README: all listed values are machine-learned estimates of what the stated method would give and should not be cited as calculations or measurements. Some random noise has been added.

This section concerns the Au (fcc)/SiGe (100) heterointerface hosting Zn on a host lattice site (remark: an idealized interface), whose energy of segregation (dopant at the optimal interface site minus dopant in the semiconductor) in estimated r2SCAN is -0.5 eV.
The interfacial work of separation (both surfaces relaxed, impurity retained by the one that binds it more strongly) that estimated r2SCAN assigns to Tl (0001) on LiTaO$_3$ (10-10) with a sheet density of 2.8e14 Cl atoms per cm² between them (remark: not checked against measurements) is 0.2 J m-2.
Method: estimated HSE06; property: binding energy (separated minus paired, all defects neutral); structure: a defect pair in monolayer MoSe$_2$ with P occupying one Mo site next to an adsorbed Hf atom; value: 4.0 eV.
In estimated r2SCAN, the segregation energy (energy change on moving the dopant from inside the semiconductor to its most stable interface site) associated with interstitial Sc at the TiB$_2$/Si (111) interface (remark: an idealized interface) is -1.4 eV.
Our estimated HSE06 estimate of the binding energy (positive if they attract) (between neutral defects) for a Nb–Zn defect pair (Nb_i–Zn_i) in 4H-silicon carbide (P63mc, #186) is 1.62 eV.
Estimated HSE06 predicts the interstitial trapping energy (energy before capture minus energy after, neutral charge states throughout) for the Cl interstitial attached to a complex of one vacancy and three S on adjoining lattice sites in elemental silicon to be about 4.3 eV.
The complex binding energy (sum of the two neutral formation energies minus that of the neutral pair) that estimated HSE06 assigns to a defect pair in monolayer MoSe$_2$ with vanadium occupying one Mo site next to one Fe atom adsorbed on the sheet is 2.18 eV.
[estimated HSE06] The E_bind for neutral pair from neutral constituents (isolated defects minus complex) for the lanthanum–selenium complex (La(Si)–Se(Ge)) in zinc-blende Si0.5Ge0.5 (an ordered alloy) is 3.0 eV.
For an interface holding N at an areal density of 8.7 nm^-2 between Bi (0001) and YB$_6$ (111) (remark: this method has passed no lab check, and failed one on pairs that react), the relaxed adhesion energy (work per area to split the interface, minimized over which surface keeps the impurity) at the estimated r2SCAN+rVV10 level of theory is about 0.6 J m-2.
Note on an interstitial O atom at the interface of Pd on Si (110) (remark: an idealized interface): dopant segregation energy with estimated r2SCAN is -0.31 eV.
Here the interfacial segregation energy for the Zr interstitial at the RhSi (FeSi type)/Si (110) interface (remark: an idealized interface) is given by estimated r2SCAN as about -2.6 eV.
According to estimated HSE06, the pair binding energy for neutral defects (positive = bound) for the Se_Si-O_Ge associate in zinc-blende Si0.5Ge0.5 (an ordered alloy) equals 2.54 eV.
Using estimated HSE06, we find that the binding energy (positive if they attract) (between neutral defects) for the Bi-B pair (Bi_Si–B_i) in 4H-silicon carbide is 0.0 eV.
If you need the interstitial detachment energy (cost of moving the added interstitial far from the cluster, all species neutral) for an extra Zr atom between lattice sites bound to a vacancy with four In on neighbouring lattice sites in diamond cubic Si (Fd-3m), estimated HSE06 gives 1.06 eV.
With exchange and correlation described by estimated HSE06, the binding energy of the complex (neutral defects, positive if bound) for the tungsten–nitrogen complex (W_i–N_Si) in zincblende SiGe (ordered mixed crystal) is 1.9 eV.
The cluster binding energy (isolated neutral vacancy and dopants minus the neutral cluster) that estimated HSE06 assigns to the vacancy-dopant cluster P2Bi2V in Ge is 6.0 eV.
